Surrogate-model predictions for possibly hypothetical materials (not first-principles results)

[ML-r²SCAN+rVV10] SnSeTe2 (space group P4/mmm): interband ε2 (0.75 eV) = 32
[ML-DFT (r2SCAN)] La2NiCu3Ge4 (space group P-4m2): interband ε2 (0.75 eV) = 36
[ML-DFT (r2SCAN)] LaHfCoGe2 (space group P-4m2): interband ε2 (0.75 eV) = 28
[ML-DFT (r2SCAN)] La3Co2Ga2C3 (space group I4/mmm): interband ε2 (0.75 eV) = 33
[ML-DFT (r2SCAN)] Eu3In17Fe2Ir10 (space group P4/nmm): interband ε2 (0.75 eV) = 45
[ML-DFT (r2SCAN)] Hf2Ni5Cu5 (space group C2/m): interband ε2 (0.75 eV) = 52
[ML-DFT (r2SCAN)] Sc2VN3 (space group P-3m1): interband ε2 (0.75 eV) = 25
[ML-DFT (r2SCAN)] Ca4NiSn8 (space group Pmm2): interband ε2 (0.75 eV) = 67
[ML-DFT (r2SCAN)] Dy15TmB8Os2C15 (space group P4mm): interband ε2 (0.75 eV) = 18
[ML-DFT (r2SCAN)] Sr26In24Ni10Rh3 (space group Immm): interband ε2 (0.75 eV) = 39
[ML-DFT (r2SCAN)] Co3Mn (space group Pm-3m): interband ε2 (0.75 eV) = 37
[ML-r²SCAN+rVV10] Ba2MgAl7 (space group C222): interband ε2 (0.75 eV) = 33
[ML-DFT (r2SCAN)] BaMgC (space group P4/nmm): interband ε2 (0.75 eV) = 17
[ML-r²SCAN+rVV10] SnMgSb2 (space group P2/m): interband ε2 (0.75 eV) = 11
[ML-DFT (r2SCAN)] Ba2Sc2Ge2O (space group I4/mmm): interband ε2 (0.75 eV) = 15
[ML-DFT (r2SCAN)] Zn5Ga2Ge (space group Pbam): interband ε2 (0.75 eV) = 88
[ML-DFT (r2SCAN)] SrNiSi2 (space group R-3m): interband ε2 (0.75 eV) = 13
[ML-DFT (r2SCAN)] Pd2Ba2Mn (space group P2_1/m): interband ε2 (0.75 eV) = 30
[ML-DFT (r2SCAN)] Y2RuNi (space group P4/mmm): interband ε2 (0.75 eV) = 56
[ML-DFT (r2SCAN)] ZrCo2Al5 (space group I4/mmm): interband ε2 (0.75 eV) = 30
[ML-DFT (r2SCAN)] Ca8RhZn4 (space group Pmm2): interband ε2 (0.75 eV) = 52
[ML-DFT (r2SCAN)] PaRuGe (space group Cmcm): interband ε2 (0.75 eV) = 34
[ML-DFT (r2SCAN)] HfFe9Si2 (space group P4/mmm): interband ε2 (0.75 eV) = 53
[ML-DFT (r2SCAN)] La3Ag2N (space group Cmmm): interband ε2 (0.75 eV) = 33
[ML-DFT (r2SCAN)] Y3GeN (space group Cmcm): interband ε2 (0.75 eV) = 17
[ML-DFT (r2SCAN)] CaZn4Sn3 (space group P4/mmm): interband ε2 (0.75 eV) = 35
[ML-r²SCAN+rVV10] La2ScAs3 (space group I4/mmm): interband ε2 (0.75 eV) = 7
[ML-DFT (r2SCAN)] Zr4AlO2 (space group Cmcm): interband ε2 (0.75 eV) = 41
[ML-DFT (r2SCAN)] Ba4HoNb3O12 (space group Im-3m): interband ε2 (0.75 eV) = 1.0
[ML-DFT (r2SCAN)] SrNaGaZr (space group F-43m): interband ε2 (0.75 eV) = 42
[ML-DFT (r2SCAN)] In2SiN (space group Cmcm): interband ε2 (0.75 eV) = 16
[ML-DFT (r2SCAN)] Mn3Se2 (space group R32): interband ε2 (0.75 eV) = 18